These calculated values have been blurred a little, so none is exact

At the approximate HSE06 level, a Ti dopant on a Hf site paired with a N dopant on an O site in m-HfO₂ (remark: the host may rearrange around N_O–Ti_Hf(+5)) shows a (5+/3+) charge transition level above the VBM of 1.44 eV.